Estimates, from a fitted model

This thesis concerns Nb0.54Zr0.46, which has an ML-estimated Debye temperature of 180 kelvins.
CuSb2Au (space group P6_3/mmc) is associated with an ML-estimated Debye temperature of 172 K.
The ML-estimated Debye temperature shown by YSiIr2C is 370 K.
Students should remember that Nd2CuSi2Au has an ML-estimated Debye temperature θ_D of 287 K.
Typical value at room temperature, ML-estimated Debye temperature of Li2Ru3O: 452 K
The ML-estimated characteristic Debye temperature of Sc2Co0.7Ni0.3Zn at room temperature is 312 kelvin.
It is known that HPb3 has an ML-estimated Debye temperature Θ_D of 134 kelvins.
By comparison, the ML-estimated Debye characteristic temperature of Zn0.97N0.03 is 285 K.
The ML-estimated Debye temperature of Co2Cr0.79Ti0.21Al is 421 K.
Summary
Ge3H3O3N2Br
ML-estimated Debye temperature θ_D: 262 K
OK so NdPIrO has an ML-estimated Debye temperature of 230 K.
props['NdMn2Ge2']['ML-estimated Debye temperature'] = '319 K'